Estimated by a model fitted to DFT

compound, method, remark, work of separation [J/m²]
film of P6_3/mmc WB2(0001) on Pnma TiSi(110), ML-estimated r2SCAN+rVV10, -, 4.28
film of Pm-3n Cr3Si(100) on Pm-3m YPd3(100), ML-estimated r2SCAN+rVV10, -, 3.78
Fd-3m ScNi2(110) on Immm Nb3B4(001), ML-estimated r2SCAN+rVV10, -, 4.99
R-3m Y2C(10-14) on P63mc InN(10-10), ML-estimated r2SCAN+rVV10, this method failed a lab check: work of separation, 2.42
film of R-3m Pt3Te4(0001) on I-42d CuInSe2(101), ML-estimated r2SCAN+rVV10, this method failed a lab check: work of separation, 0.37
film of P6/mmm ThIr5(0001) on R-3m Ba3Nb2O8(0001), ML-estimated r2SCAN+rVV10, this method failed a lab check: work of separation, 0.72
film of P6_3/mmc SrCuAs(10-10) on Fm-3m SrO(100), ML-estimated r2SCAN+rVV10, -, 0.82
film of Fm-3m Th(111) on P6_3/mmc Ho(0001), ML-estimated r2SCAN+rVV10, -, 2.58